ML estimates for known or invented materials (not first-principles results):

When 91.3TiO2–8.7Y2O3 glass (mol%) is calculated with ML-r²SCAN+rVV10 (remark: a learned potential made the glass), the density is 4.19 g/cm³.